# Approximate values from a learned model for materials that may not exist (not first-principles results)

formula & space group & method & result \\
\hline
Y3PtGe3 & Imm2 & ML-DFT (r2SCAN) & E$_{coh}$ with spin-orbit coupling 5.1 eV/atom \\
LuYO$_{3}$ & Pnma & ML-DFT (r2SCAN) & lattice vibrational free energy at 200 K 42 meV atom⁻¹ \\